Approximate values from a learned model for known or invented materials

Task: estimate the ML-r2SCAN+rVV10 result for the (0 0 1) surface of YAg$_2$ScS$_4$ (space group P2/m) (from the bulk band edges).
Answer: ionisation energy 4.86 eV

Q: What does ML-r2SCAN+rVV10 give for Tl4Ge2SeO (space group P-1) (temperature: 300)?
A: The directionally averaged lattice thermal conductivity κ$_l$ at 300 K for a monoisotopic composition (Peierls–Boltzmann equation, r2SCAN) is 0.55 W/mK.

Q: What does ML-r2SCAN+rVV10 with HSE06 band edges give for the ZrO$_2$(210) (polar orthorhombic hafnia structure)–CuAu(101) interface?
A: The Schottky barrier Φ$_n$ is 2.36 eV.

Q: What does ML-DFT-r2SCAN give for Li$_2$Y$_3$Nb$_2$HC$_4$N$_{12}$ (space group C2/m)?
A: The hole mass is 1.52 m₀.

Q: What does ML-r2SCAN+rVV10 give for the LiInP$_2$Se$_6$ homobilayer (remark: this method failed a lab check)?
A: The work of separation is 0.246 J m⁻².

Task: estimate the ML-RPBE result for the (3$\bar{2}$$\bar{1}$2) surface of Ti$_4$Rh$_3$ (space group R$\bar{3}$).
Answer: DFT-RPBE adsorption energy E$_{ads}$ of Cl -2.22 eV

Q: What does ML-r2SCAN with HSE06's shift give for amorphous Si58P26Al16 oxide (remark: a learned potential made the glass; this method failed a lab check)?
A: The estimated E$_g$ (Tauc) is 7.49 eV.

Task: estimate the ML-r2SCAN+rVV10 result for Rb4Ho3BiTe8 (space group R-3m).
Answer: CBM effective mass 0.48 m₀

Task: estimate the ML model of the study of a defect (r2SCAN, against HSE06's band edges) result for interstitial Li in HfGe3O8 (space group P1) (remark: further charges may be stable).
Answer: formation energy of the defect with the Fermi level at mid-gap, under growth conditions that favour it -0.25 eV

Task: estimate the ML-r2SCAN+U result for the (131) surface of Cs2KU2O7 (space group Cmcm) (from the bulk band edges).
Answer: ionisation energy 3.75 eV

Q: What does ML-DFT-r2SCAN give for the (11$\bar{2}$0) surface of Y$_3$Mg$_3$Zr$_{13}$Si$_6$Au$_4$ (space group P$\bar{3}$1m)?
A: The surface formation energy is 1.63 J m⁻².

Task: estimate the ML-r2SCAN+rVV10 with HSE06 band edges result for a film of 4H SiC(11$\bar{2}$0) on tetragonal GeO$_2$(100).
Answer: valence band offset of SiC with respect to GeO$_2$ 2.11 eV

Task: estimate the ML-r2SCAN+rVV10 result for C$_7$H$_{12}$Cl$_3$NO$_4$S (space group P$\bar{1}$).
Answer: modulus of rigidity (G) 6.0 GPa

Task: estimate the ML-DFT-r2SCAN result for the (01-1) surface of Mg4HfN4 (space group P-1) (from the bulk band edges).
Answer: ionisation energy 4.23 eV

Q: What does ML-r2SCAN+rVV10 with HSE06 band edges give for a SrSn(111) contact on SiC$_2$N$_4$(110) (remark: this method failed a lab check)?
A: The Schottky barrier Φ$_n$ is 2.36 eV.

Task: estimate the ML-r2SCAN+rVV10 result for amorphous Si57Hf43 oxide (remark: a learned potential made the glass).
Answer: formation energy E$_f$ -3.24 eV per atom